Predictions of a model fitted to DFT for possibly hypothetical materials (not calculations)

## Ga2ScN3 [Cmc21, No. 36], Ga_N
ML-DD-RSH-CAM results
remark: further charges may be stable
transition level ε(0/-) measured from the VBM: 3.02 eV